crystal; space group; case; theory; remark; result
GaAlP2; Pna21; (010) surface, from the bulk band edges; ML-HSE06 hybrid DFT; -; ionization potential 6.0 eV
cubic scandium mononitride (ScN); Fm3̄m; (100) slab; ML-r2SCAN meta-GGA; -; ionization potential 3.7 eV
a-Ti₀.₇Ta₀.₃O₂.₁₅/Si; -; -; ML-r²SCAN with hybrid band edges; "a learned potential made the glass; this method failed a lab check"; CBO (Ti₀.₇Ta₀.₃O₂.₁₅ relative to Si) 0.2 eV
orthorhombic YGe₃ (001) on an antifluorite Be₂C (111) substrate; -; -; ML-r²SCAN+rVV10 with HSE06 band edges; this method failed a lab check; Schottky barrier Φn 1.3 eV
rhombohedral Ti₃NbO₆(112̄3); R3̄; -; ML-r2SCAN meta-GGA; -; electron work function 3.4 eV
SrSnO3/BaHf0.25Ti0.75O3 on GdScO3(001); -; -; an ML model of a dielectric-dependent hybrid + spin-orbit coupling; this method failed a lab check; CBO (BaHf₀.₂₅Ti₀.₇₅O₃ relative to SrSnO₃) -0.4 eV
hexagonal Rh₂RuSc₆MgHf₂(101̄2); P6̄m2; -; ML-RPBE; -; adsorption energy of atomic hydrogen at the GGA-RPBE level -0.9 eV
amorphous Mg50In50 oxide; -; -; ML-r2SCAN meta-GGA; a learned potential made the glass; dielectric constant κ (static) 13
cubic SnNi₃Se₄; P4̄3m; -; ML-HSE06 hybrid DFT; -; predicted band-gap energy 0.0 eV
orthorhombic InAuEu; Pnma; -; ML-r2SCAN meta-GGA; -; bulk modulus B 63 GPa
Ge9H14Ba2; P21; -; ML-r²SCAN+rVV10; -; me* 0.6 m0
Mo₆₆Ti₁₈B₁₆ glass; -; -; ML-r2SCAN meta-GGA; a learned potential made the glass; energy of formation 0.1 eV/atom
interface of In₀.₁₂₅Ga₀.₈₇₅As₀.₃₇₅Sb₀.₆₂₅ with InAlP (87.5% In), pseudomorphic on InP(001); -; -; ML-HSE06 + spin-orbit coupling; this method failed a lab check; VBO (In₀.₁₂₅Ga₀.₈₇₅As₀.₃₇₅Sb₀.₆₂₅ relative to In₀.₈₇₅Al₀.₁₂₅P) 1.0 eV
trigonal Re₂TiO₆(21̄1̄2); P3̄1m; -; ML-r2SCAN meta-GGA; -; electron work function 5.0 eV
orthorhombic SnBaS₃; Pnma; Al replacing Sn, at the allowed chemical potentials that minimize its formation energy; ML-r²SCAN+rVV10 with HSE06 band edges; further charges may be stable; defect formation energy with EF halfway between the VBM and CBM 1.0 eV
triclinic TiBe₂Sr₄Si₃O₁₄; P1̄; -; ML-r2SCAN meta-GGA; -; enthalpy of formation -3.3 eV/atom
Fe7Co5Ni10; P4/nmm; -; ML-DFT (PBEsol); -; room-temperature resistivity 3.0 uOhm cm
monoclinic HgCu₂Rb₄O₄; P2₁/c; -; ML-r²SCAN+U+rVV10; -; me* 1.5 m0
film of trigonal SnS₂ (0001) on cubic HfPdSn (110); -; -; ML-r²SCAN+rVV10; this method failed a lab check; ideal work of separation (W_sep) 1.8 J/m²
tetragonal ordered Al₀.₅Ga₀.₅As; P4̄m2; Ga self-interstitial; ML-r²SCAN+rVV10 with HSE06 band edges; further charges may be stable; (+/0) level relative to the valence band maximum 1.8 eV
rhombohedral Ga₆Gd₂Sr₃Ge₂O₁₉; R3m; T = 300 K; ML-r2SCAN meta-GGA; -; phonon thermal conductivity of the isotopically pure crystal 1.4 W/m-K
a-Y₀.₆Ca₀.₄O₁.₃/AlGaAs₂; -; -; ML-r²SCAN with hybrid band edges; "a learned potential made the glass; this method failed a lab check"; CBO (Y₀.₆Ca₀.₄O₁.₃ relative to AlGaAs₂) 1.0 eV
interface of SiGe (40.625% Ge) with SiGe (21.875% Ge), pseudomorphic on Si₀.₂₅Ge₀.₇₅(001); -; -; ML-HSE06 + spin-orbit coupling; this method failed a lab check; VBO (Si₀.₅₉₃₇₅Ge₀.₄₀₆₂₅ relative to Si₀.₇₈₁₂₅Ge₀.₂₁₈₇₅) 0.1 eV
(Sc₂O₃)₀.₂₆₆(ZrO₂)₀.₃₉₂(TiO₂)₀.₃₄₂ glass; -; -; ML-r²SCAN+rVV10; a learned potential made the glass; energy of formation -3.6 eV/atom
monoclinic ordered ZnSn₀.₆Ge₀.₄Bi(001); C2/m; -; ML-r2SCAN meta-GGA; -; surface energy 0.3 J/m²
orthorhombic PtZn₅La; Cmcm; -; ML-r2SCAN meta-GGA; -; plasma frequency 3.9 eV
cubic ZrO₂ (111)/trigonal Pd₃P₂S₈ (0001) interface; -; -; ML-r²SCAN+rVV10 with HSE06 band edges; -; VBO (ZrO₂ relative to Pd₃P₂S₈) -0.3 eV
α-SeO₂ (100)/rhombohedral RbNdO₂ (0001) interface; -; -; ML-r²SCAN+rVV10 with HSE06 band edges; 4f levels left out; VBO (SeO₂ relative to RbNdO₂) -3.2 eV
tetragonal CdCaCs₂F₆; P4/mmm; -; ML-r2SCAN meta-GGA; -; me* 0.5 m0
orthorhombic Ca₅GeP₂; Pnma; vanadium replacing Ge; ML-r²SCAN+rVV10 with HSE06 band edges; further charges may be stable; (0/-) level relative to the valence band maximum 0.7 eV
hexagonal NbCaS₂; P6₃/mmc; neutral Ca vacancy, Ca-rich chemical potentials; ML-r2SCAN meta-GGA; -; E_f 2.1 eV
cubic Sn₅SrBa₂O₁₂; P4̄3m; -; ML-r2SCAN meta-GGA; -; predicted band-gap energy 0.0 eV